Estimates for ideal, clean interfaces

compound  functional  remark  work of separation [J m-2]
TiAl(101) on BN(110) (zinc blende structure)  ML-r²SCAN+rVV10  this method failed its lab check  2.3
tetragonal CoPt (100)/tetragonal MgSiAs2 (101) junction  ML-r²SCAN+rVV10  this method failed a lab check: work of separation  2.9
Re (0001)/V-terminated A15-type V3Si (111)  ML-r²SCAN+rVV10  this method has passed no lab check, and failed one on pairs that react  5.2
cubic HfMo2 (110)/orthorhombic CaCl2 (110) junction  ML-r²SCAN+rVV10  this method failed a lab check: work of separation  0.8
cubic ThO2 (110)/rhombohedral KErS2 (10-14) junction  ML-r²SCAN+rVV10  -  1.1
cubic AlP (110)/monoclinic Ca3WO6 (010) junction  ML-r²SCAN+rVV10  -  2
Pnma SrCaSn(100) on I41/amd GdVO4(110)  ML-r²SCAN+rVV10  -  1.1
Pnma ZrPtGe(100) on P-4m2 Ga2AsP(100) [zincblende (110)]  ML-r²SCAN+rVV10  this method failed a lab check: work of separation  2.6